crystal & space group & theory & CIE 1976 lightness \\
\hline
Ba10Y5Ag18Ir2Pd & P1 & ML-DFT-r2SCAN & 75.7 \\
Pd2Cu3Au8 & Cmmm & ML-DFT-r2SCAN & 81.8 \\
Lu4TaCo3Ir5Pd & I4/mmm & ML-DFT-r2SCAN & 77.8 \\
LaIr2ZnAl & I-4m2 & ML-DFT-r2SCAN & 80.5 \\
Hf4Pb2CO & P-3m1 & ML-DFT-r2SCAN & 78.5 \\
SeGa6 & P63/mmc & ML-DFT-r2SCAN & 90.1 \\
Mg8RuAg2 & C2/m & ML-DFT-r2SCAN & 85.5 \\
Hf3PtN & Pnma & ML-DFT-r2SCAN & 74.5 \\
Ni3W4Mn4 & C2/m & ML-DFT-r2SCAN & 80.9 \\
BaAu6Ge3 & R3 & ML-DFT-r2SCAN & 80.8 \\
Zr4AlSnC2 & P-6m2 & ML-DFT-r2SCAN & 74.3 \\
ZrCoMnGa & F-43m & ML-DFT-r2SCAN & 74.9 \\